Task: estimate the ML-r2SCAN result for YCr4Sc8 (I4/mmm, no. 139).
Answer: square root of the mean-square Fermi velocity 1.67 ×10⁵ m/s

Q: What does ML-r2SCAN give for ScCoCuAl (F-43m)?
A: The square root of the mean-square Fermi velocity is 4.43 ×10⁵ m/s.

Q: What does ML-r2SCAN give for Zr2Cu9Zn (P4/mmm, no. 123)?
A: The square root of the mean-square Fermi velocity is 4.13 ×10⁵ m/s.

Q: What does ML-r2SCAN give for Ca2Pd4GaSn3 (P-4m2, no. 115)?
A: The square root of the mean-square Fermi velocity is 6.65 ×10⁵ m/s.

Task: estimate the ML-r2SCAN result for HfCu3Ga (Cmcm).
Answer: square root of the mean-square Fermi velocity 5.48 ×10⁵ m/s

Q: What does ML-r2SCAN give for Sr2ZnSi4Au3 (R-3c, no. 167)?
A: The square root of the mean-square Fermi velocity is 6.97 ×10⁵ m/s.

Q: What does ML-r2SCAN give for Ti5MoZn4 (P4/mmm, no. 123)?
A: The square root of the mean-square Fermi velocity is 2.63 ×10⁵ m/s.

Task: estimate the ML-r2SCAN result for Zr6AsN (R-3, no. 148).
Answer: square root of the mean-square Fermi velocity 2.50 ×10⁵ m/s

Q: What does ML-r2SCAN give for Ti4Al3Zn12Sn2 (Immm, no. 71)?
A: The square root of the mean-square Fermi velocity is 4.25 ×10⁵ m/s.

Q: What does ML-r2SCAN+rVV10 give for Ac3RhBi5 (P6_3/mcm, no. 193)?
A: The square root of the mean-square Fermi velocity is 4.74 ×10⁵ m/s.

Q: What does ML-r2SCAN+rVV10 give for Cr2TaSe6 (P-3m1, no. 164)?
A: The square root of the mean-square Fermi velocity is 3.42 ×10⁵ m/s.

Q: What does ML-r2SCAN give for OsAu4Zn (P4/mmm)?
A: The square root of the mean-square Fermi velocity is 7.9 ×10⁵ m/s.

Q: What does ML-r2SCAN give for Ca5Pt4 (C2/m, no. 12)?
A: The square root of the mean-square Fermi velocity is 4.93 ×10⁵ m/s.

Q: What does ML-r2SCAN give for Ta3VRu2 (R3, no. 146)?
A: The square root of the mean-square Fermi velocity is 4.15 ×10⁵ m/s.

Task: estimate the ML-r2SCAN+rVV10 result for YCaCuAl (R3m, no. 160).
Answer: square root of the mean-square Fermi velocity 4.24 ×10⁵ m/s

Task: estimate the ML-r2SCAN result for La2CaAl (Fm-3m).
Answer: square root of the mean-square Fermi velocity 3.13 ×10⁵ m/s